Task: estimate the ML-r²SCAN+rVV10 result for a dilute Ta dopant in Bi in R$\bar{3}$m.
Answer: solution energy relative to the elemental solute 3.18 eV

Task: estimate the ML-DFT (r2SCAN) result for Ti$_{3}$P in P4$_{2}$/n.
Answer: plasma frequency 1.39 eV

Task: estimate the ML-r²SCAN+rVV10 result for amorphous Al56La16Ba16Ti12 oxide (remark: a learned potential made the glass).
Answer: mass density (ρ) 4.20 g/cm^3

Q: What does ML-DFT (r2SCAN) give for non-crystalline Zr$_{0.66}$N$_{0.34}$ (remark: a learned potential made the glass)?
A: The formation energy is -1.09 eV per atom.

Task: estimate the ML-r²SCAN with HSE06 band edges result for interstitial Na in triclinic CaSi$_{2}$O$_{5}$ (in the growth that favours it most) (remark: further charges may be stable).
Answer: defect formation energy with E$_{F}$ halfway between the VBM and CBM 2.62 eV

Task: estimate the ML-DFT (r2SCAN) result for the (001) surface of Y2Co2Ge2C in C2/m.
Answer: WF 3.13 eV

Task: estimate the ML-DFT (r2SCAN) result for KLa(TeO$_{3}$)$_{2}$ in R$\bar{3}$.
Answer: CBM effective mass 1.81 mₑ

Q: What does ML-DFT (r2SCAN) give for Ca$_{2}$AuGa$_{7}$ in P4mm?
A: The bulk modulus B$_{0}$ is 67 GPa.